Surrogate-model predictions

* 4H-silicon carbide, N-on-C substitution next to a Sn-on-C substitution: estimated HSE06 binding energy (positive if they attract) (between neutral defects) 0.27 eV
* polar orthorhombic hafnium oxide in Pca2_1, interstitial vanadium diffusion, q = 0: surrogate r2SCAN migration barrier 2.27 eV
* wurtzite gallium nitride in P6_3mc, I-on-N substitution next to C at an interstitial site: ML-predicted HSE06 (remark: shallow levels aren't counted) transition level above valence band (+2/+1) 1.74 eV